Output of a DFT surrogate for real and hypothetical materials (not first-principles results):

[ML-HSE] ordered Cd₀.₇₅Zn₀.₂₅Te (space group I4̄2m), substitutional iron on the zinc site (remark: further charges may be stable): transition level above valence band (+1/0) = 0.11 eV